Machine-learning estimates, not calculations

ML-predicted HSE06 gives Sc on Hf's site next to Te on O's site in monoclinic HfO2 (space group P21/c) an E_bind (> 0 is attractive) for neutral defects of 2.12 eV.